trigonal V3WO2Se2S4 [P3m1, No. 156]
functional: ML-r2SCAN+rVV10
ωp: 0.74 eV